Machine-learning estimates, not calculations

According to ML-estimated r2SCAN meta-GGA, interstitial Pt (Pt_i) diffusion in CdTe (q = +1) has a migration barrier of 0.44 eV.